| Compound | Space group | Case | Method | Remark | Result |
|---|---|---|---|---|---|
| PtSi3 | Pm-3m | - | ML-DFT-r2SCAN | - | electron-phonon resistivity at 300 K 23.9 uOhm cm |
| Ru₂ZnAl₃(0001) slab | R3̄m | - | ML-DFT-r2SCAN | - | surface formation energy 1.70 J m⁻² |
| Sr₂GaSbO₆ | I4/m | lithium dopant on a strontium site | ML-DD-RSH-CAM | further charges may be stable | (-1/0) level relative to the valence band maximum 1.62 eV |
| BeUI6 | C2/m | - | ML-r2SCAN+U+rVV10 | - | predicted band-gap energy 1.19 eV |
| diamond(100)/RhGa interface | - | - | ML-r2SCAN with HSE06 band edges | this method failed a lab check | electron Schottky barrier 4.59 eV |
| Ba₂MgCuBi₅(151) slab | Cmmm | - | ML-RPBE | - | H adsorption energy (RPBE) 0.21 eV |
| VO₂Cl | P2₁/c | - | ML-HSE06, on the structure from r2SCAN | - | ε∞ (HSE06) 3.78 |
| Na3LaCuAu2F12 | I422 | - | ML-DFT-r2SCAN | - | effective mass of holes 25.8 m_e |
| zinc-blende AlN | - | missing aluminum atom | ML-DFT-HSE06 | further charges may be stable | (-1/0) level relative to the valence band maximum 2.07 eV |
| Ba₃MoSb₂O₉(110) slab | C2/c | from the bulk band edges | ML-DFT-HSE06 | - | E_vac − E_VBM 4.59 eV |
| La₉Ge₃Sb₅C₆ | P3̄1m | - | ML-DFT-r2SCAN | - | rigidity modulus 32.6 GPa |
| Pb₂PtF₈ | C2/m | - | ML-DFT-r2SCAN | - | electron band mass 1.93 m_e |
| NaGe₃₀TcTe₈S₂₄(112̄0) slab | R3m | - | ML-r2SCAN+rVV10 | - | surface formation energy 0.46 J m⁻² |
| Li₂MgMn₃O₈ | P6₃ | - | ML-r2SCAN+U | - | effective mass of holes 7.3 m_e |
| amorphous Al48As42La10 oxide | - | - | ML-DFT-HSE06 | a learned potential made the glass | predicted E_gap (incl. tail states) 5.00 eV |
| TaO(AsO4) | P4/n | F on O's site | ML-DFT-HSE06 | further charges may be stable | (0/+1) level relative to the valence band maximum 4.46 eV |